ML estimates for materials that may not exist:

| formula | space group | functional | electron effective mass m* [m₀] |
|---|---|---|---|
| AgV(SO4)2 | R-3 | ML-r²SCAN+U | 10.8 |